Estimated by a model fitted to DFT

According to ML-predicted HSE06, the Ta_{Ga}–C_{P} center in zinc-blende GaP (F4̄3m) has an E_bind (energy cost of separating the pair) for (C_{P}-Ta_{Ga})⁺ from C_{P}⁻ + Ta_{Ga}²⁺ of 0.94 eV.
According to estimated r²SCAN, Taᵢ diffusion in cubic AsGa (F4̄3m) (zinc-blende, charge state 0) has a migration barrier of 1.7 eV.
According to ML-estimated r²SCAN, Coᵢ diffusion in cubic Cu₂O (Pn3̄m) (cuprite, charge state 0) has a migration barrier of 0.5 eV.
According to ML-predicted HSE06, the Zr_{Zn}–Al_{Zn} center in cubic TeZn (F4̄3m) has an E_bind (energy cost of separating the pair) for (Al_{Zn}-Zr_{Zn})³⁺ from Al_{Zn}⁺ + Zr_{Zn}²⁺ of -0.51 eV.
According to ML-predicted HSE06, the Hf_{Ga}–C_{Ga} center in wurtzite GaN has an E_bind (energy cost of separating the pair) for (C_{Ga}-Hf_{Ga})⁰ from C_{Ga}⁺ + Hf_{Ga}⁺ + 2 e⁻ of 0.73 eV.
At the ML-estimated HSE06 level, the Oᵢ–Nᵢ center in monoclinic O₂Zr (P2₁/c) (remark: shallow levels aren't counted) shows an E(0/−) - E_VBM of 2.45 eV.
At the surrogate HSE06 level, Se on O's site next to interstitial K in HfO2 (Pca21) (remark: shallow levels aren't counted) shows an E_CBM - E(2−/3−) of 0.18 eV.
At the ML-estimated HSE06 level, Ptᵢ diffusion in hexagonal Se₂W (P6₃/mmc) (bulk 2H, charge state 0) shows a migration barrier of 1.24 eV.
According to ML-HSE06, F on O's site next to O on N's site in Si2N2O (Cmc21) (remark: shallow levels aren't counted) has an E(2+/0) - E_VBM of 2.69 eV.
At the surrogate HSE06 level, the Ta_{Ti}–Nb_{Ti} center in rutile (O₂Ti) (remark: shallow levels aren't counted) shows an E(2+/+) - E_VBM of 3.13 eV.
According to surrogate HSE06, the Ge_{Al}–As_{Al} center in wurtzite AlN (P6₃mc) has an E_bind (energy cost of separating the pair) for neutral defects of 0.84 eV.
At the surrogate r²SCAN level, F-vacancy-assisted migration of F-site N in orthorhombic F₃Y (Pnma) (orthorhombic, charge state -1) shows a migration barrier of 0.88 eV.
According to surrogate HSE06, the I_{C}–F_{C} center in 4H-CSi (P6₃mc) (remark: shallow levels aren't counted) has an E(4+/3+) - E_VBM of 1.31 eV.
At the ML-HSE06 level, a complex of vanadium in an interstitial position and Si on the Al site in α-Al₂O₃ (remark: shallow levels aren't counted) shows an E(0/−) - E_VBM of 6.65 eV.
At the estimated HSE06 level, the Ga_{Si}–Al_{Hf} center in tetragonal HfO₄Si (I4₁/amd) shows an E_bind (energy cost of separating the pair) for EF at midgap of -0.1 eV.
At the ML-HSE06 level, the Coᵢ–Si_{Y} center in cubic O₃Y₂ shows an E_bind (energy cost of separating the pair) for (Si_{Y}-Coᵢ)⁺ from Si_{Y}⁺ + Coᵢ⁰ of 0.93 eV.